Crystal & Space group & Case & Method & Remark & Result \\
\hline
Sr$_{2}$CaPdPt$_{6}$La$_{2}$ & R$\bar{3}$m, rhombohedral & - & ML-r2SCAN & - & lowest plasmon 10.8 eV \\
In$_{3}$AsSe$_{2}$O & Pmn2$_{1}$, orthorhombic & - & ML-r2SCAN+rVV10 & - & hole density of states mass 1.45 m_e \\
Cs2Rb3AuSb2 & R-3m & - & ML-r2SCAN+rVV10 shifted to the HSE06 gap & - & refractive index at 589 nm (along c) 4.35 \\
Sc$_{8}$TlW$_{3}$Se$_{4}$S$_{9}$ & P$\bar{3}$m1, trigonal & - & ML-r2SCAN & - & interband ε2 (0.5 eV) 8.0 \\
VCo$_{2}$Rh$_{8}$ & C2/m, monoclinic & - & ML-r2SCAN & - & spin polarisation of current -11 % \\
NiPt2Sn4 & R-3m & - & ML-r2SCAN & - & interband ε2 (5 eV) 7.11 \\
Cs$_{4}$Fe$_{16}$SnAsSb$_{14}$ & Cm, monoclinic & - & ML-r2SCAN & - & lead of parallel spins over the best other order -38 meV per magnetic atom \\
Ca$_{5}$Se$_{2}$SO$_{2}$ & P2$_{1}$/m, monoclinic & - & ML-r2SCAN+rVV10 & - & vibrational free energy (1000 K) -331 meV/atom \\
InMoO$_{4}$Cl & C2/m, monoclinic & interstitial hydrogen & ML-r2SCAN with HSE06 band edges & further charges may be stable & transition level below conduction band (+1/0) 1.35 eV \\
MnVO$_{3}$ & P2$_{1}$/m, monoclinic & - & ML-r2SCAN & - & vibrational free energy (600 K) -40 meV/atom \\
Ni$_{7}$GeAs$_{2}$ & Pnma, orthorhombic & - & ML-r2SCAN+rVV10 & - & cohesive energy 4.68 eV/atom \\
Y2AgZn2 & P4/mbm & - & ML-r2SCAN & - & reflectance (450 nm) 47.8 % \\